Surrogate-model predictions

magnesium(0001) in contact with Hf-terminated orthorhombic perovskite-structured strontium hafnate (010) was studied in ML-predicted r2SCAN+rVV10 (remark: this method failed a lab check: a work of adhesion's change between two substrates), where its work of separation equals 0.81 J/m². P6422 TaSi2(10-10) on Fm-3m NiSi2(110) was studied in ML-predicted r2SCAN+rVV10, where its work of separation equals 2.71 J/m². P6/mmm TaB2(0001) on C2/m NbAs2(20-1) was studied in ML-predicted r2SCAN+rVV10, where its work of separation equals 3.85 J/m². a tantalum nitride (10-11) [P-6m2]/gadolinium tantalate (001) junction was studied in ML-predicted r2SCAN+rVV10 (remark: this method failed a lab check: work of separation), where its work of separation equals 2.57 J/m². Within ML-predicted r2SCAN+rVV10, Pt3Sn(111) on Ti-ended CaTiO3(010) (orthorhombic perovskite structure) (remark: this method failed a lab check: a work of adhesion's change between two substrates) is found to have a work of separation of 1.27 J/m². Within ML-predicted r2SCAN+rVV10, a rhodium(110)/zinc gallium selenide (001) junction (remark: this method failed a lab check: work of separation) is found to have a work of separation of 2.97 J/m². Within ML-predicted r2SCAN+rVV10, gallium(010) in contact with Co2Si-structured dinickel silicide (101) (remark: this method has passed no lab check, and failed one on pairs that react) is found to have a work of separation of 2.66 J/m². a tantalum hemicarbide (0001)/Pt2Ge3(100) junction was studied in ML-predicted r2SCAN+rVV10, where its work of separation equals 3.98 J/m². Within ML-predicted r2SCAN+rVV10, a TaNi3(001)/yttrium tetraboride (110) junction is found to have a work of separation of 4.03 J/m². Within ML-predicted r2SCAN+rVV10, an iron rhodium (100)/ruthenium monosilicide (100) junction (remark: this method failed a lab check: work of separation) is found to have a work of separation of 4.24 J/m². Within ML-predicted r2SCAN+rVV10, P63/mmc Ti3Al(10-10) on Imm2 Cu2SnTe3(121) is found to have a work of separation of 2.76 J/m². Within ML-predicted r2SCAN+rVV10, P4/mmm TiAl(001) on R-3m BaGeF6(11-20) (remark: this method failed a lab check: work of separation) is found to have a work of separation of 0.96 J/m². Within ML-predicted r2SCAN+rVV10, a VRh3(110)/zirconium triselenide (001) junction (remark: this method failed a lab check: work of separation) is found to have a work of separation of 2.22 J/m². a Ti2Se(110)/Pt6Si5(001) junction was studied in ML-predicted r2SCAN+rVV10, where its work of separation equals 3.44 J/m². Within ML-predicted r2SCAN+rVV10, a SrSn(111)/Ba3SnO(110) junction is found to have a work of separation of 0.67 J/m². Within ML-predicted r2SCAN+rVV10, a terbium arsenide (100)/copper zinc germanium sulfide (001) junction (remark: this method failed a lab check: work of separation) is found to have a work of separation of 0.88 J/m². P-3m1 PtSe2(0001) on Fd-3m Bi2Ir2O7(111) was studied in ML-predicted r2SCAN+rVV10, where its work of separation equals 1.19 J/m². Pnma Sr2Sn(001) on R-3 MnTiO3(01-12) was studied in ML-predicted r2SCAN+rVV10, where its work of separation equals 1.18 J/m². Within ML-predicted r2SCAN+rVV10, a calcium cyanamide (01-12)/titanium dioxide (112) [I41/amd] junction is found to have a work of separation of 0.61 J/m². Within ML-predicted r2SCAN+rVV10, I4/mmm ZrAl3(001) on Fd-3m ZrMo2(100) is found to have a work of separation of 3.71 J/m². Within ML-predicted r2SCAN+rVV10, an AuZn(100)/beryllium oxide (10-10) junction (remark: this method failed a lab check: work of separation) is found to have a work of separation of 0.8 J/m². P63/mmc Ru(0001) on C2/m NbTe2(20-1) was studied in ML-predicted r2SCAN+rVV10, where its work of separation equals 2.06 J/m². Within ML-predicted r2SCAN+rVV10, P63/mmc InSe(0001) on Fmmm Cs2P3(001) is found to have a work of separation of 0.22 J/m². Within ML-predicted r2SCAN+rVV10, a tantalum(110)/sodium bromide (100) junction (remark: this method failed a lab check: work of separation) is found to have a work of separation of 0.4 J/m².